These calculated values have been blurred a little, so none is exact

crystal	system	method	remark	binding energy (positive if they attract) (O_As(-1) + Si_Ga(+1) + 2 e⁻ → O_As–Si_Ga(-2)) [eV]
gallium arsenide	complex of Si on the Ga site and O on the As site (Si(Ga)–O(As))	approximate HSE	O_As–Si_Ga(-2) has rearranged away from the named sites; the host may rearrange around O_As(-1)	1.28